Calculated results with some random noise added

c-Si, substitutional Ga impurity next to a substitutional Bi impurity (Ga_Si–Bi_Si)
functional: approximate HSE06
pair binding energy (energy cost of separating the pair) for neutral defects: 2.06 eV